YB2(11-20)/WSe2(0001) contact; ML-r2SCAN+rVV10 with HSE06 band edges (remark: this method failed a lab check); n-type Schottky barrier height: 0.33 eV
Si0.64Ta0.36O1.67N0.34 glass; ML-hybrid DFT (HSE06) (remark: a learned potential made the glass); predicted band gap (tail states included): 3.68 eV